A fitted model's guesses (not first-principles results).

ML-r²SCAN+rVV10 run on In3ScS6 (space group Pmn2_1, No. 31) finished: estimated least direct gap = 1.77 eV
ML-r²SCAN+U+rVV10 run on MnZnFrCl5 (space group C2/c, No. 15) finished: estimated least direct gap = 4.29 eV
ML-HSE06 run on Ta3Te7O10F37 (space group Cm, No. 8) finished: estimated least direct gap = 5.16 eV
ML-r²SCAN+rVV10 run on TiAg2Cs2Se4 (space group P4_2/mcm, No. 132) finished: estimated least direct gap = 1.98 eV
ML-HSE06 run on RbSbTe (space group C2/m, No. 12) finished: estimated least direct gap = 1.01 eV
ML-HSE06 run on HgSiS3 (space group Pnma, No. 62) finished: estimated least direct gap = 2.84 eV
ML-HSE06 run on MgEu2O2BrCl (space group P2_1, No. 4) finished: estimated least direct gap = 2.25 eV
ML-HSE06 run on ZnErCsO3 (space group I-42d, No. 122) (remark: 4f levels left out) finished: estimated least direct gap = 4.34 eV
ML-r2SCAN run on Mo6Mg4O15 (space group Fmm2, No. 42) finished: estimated least direct gap = 0.96 eV
ML-HSE06 run on Tl2SiMoO7 (space group P4/nmm, No. 129) finished: estimated least direct gap = 2.64 eV
ML-r²SCAN+rVV10 run on Ge9H16O4 (space group P-1, No. 2) finished: estimated least direct gap = 3.32 eV
ML-HSE06 run on SnV8Hf3Rb8O32 (space group P2_1/c, No. 14) finished: estimated least direct gap = 4.74 eV
ML-HSE06 run on Al2Zn2S5 (space group C2, No. 5) finished: estimated least direct gap = 4.05 eV
ML-r²SCAN+rVV10 run on K2CaCl3F (space group Immm) finished: estimated least direct gap = 5.89 eV
ML-HSE06 run on ordered K0.5Na0.5AgCl2 (space group I222, No. 23) finished: estimated least direct gap = 3.46 eV
ML-HSE06 run on VCrPdO6 (space group P-42_1m, No. 113) finished: estimated least direct gap = 1.36 eV
ML-r²SCAN+rVV10 run on ordered Rb0.5K0.5ZnAs0.5P0.5 (space group P3m1, No. 156) finished: estimated least direct gap = 0.91 eV
ML-r²SCAN+rVV10 run on Si9H10N3O9Sm (space group P-1) (remark: 4f levels left out) finished: estimated least direct gap = 4.62 eV
ML-HSE06+D3 run on CdY4Se7 (space group P-3m1, No. 164) finished: estimated least direct gap = 2.33 eV
ML-r²SCAN+rVV10 run on KNa3Pb8F20 (space group I-4m2) finished: estimated least direct gap = 4.80 eV
ML-r²SCAN+rVV10 run on GeTa2O7 (space group Pnna, No. 52) finished: estimated least direct gap = 3.35 eV
ML-r²SCAN+rVV10 run on Li3TeS3Br (space group R3m, No. 160) finished: estimated least direct gap = 2.66 eV
ML-r²SCANh run on Ag3Li3P2S8 (space group P1, No. 1) finished: estimated least direct gap = 3.41 eV
ML-HSE06 run on LaTl2CsI6 (space group P-1, No. 2) finished: estimated least direct gap = 3.81 eV
ML-HSE06 run on AgAuAmGaO4 (space group P2/m) finished: estimated least direct gap = 1.61 eV
ML-r²SCAN+U run on WBaSr2O6 (space group C222_1, No. 20) finished: estimated least direct gap = 3.56 eV
ML-r2SCAN run on IrCa3S5 (space group P2_1, No. 4) finished: estimated least direct gap = 0.34 eV
ML-r2SCAN run on RbAc2As2O (space group C2/m, No. 12) finished: estimated least direct gap = 0.93 eV
ML-HSE06 run on Sb2Te3 (space group R-3c) finished: estimated least direct gap = 0.51 eV
ML-r²SCAN+U run on FeBeO2 (space group P4_12_12, No. 92) finished: estimated least direct gap = 2.70 eV
ML-r2SCAN run on NbNaO3 (space group Pm-3m, No. 221) finished: estimated least direct gap = 2.73 eV
ML-HSE06 run on MoKF5 (space group C2/c, No. 15) finished: estimated least direct gap = 2.56 eV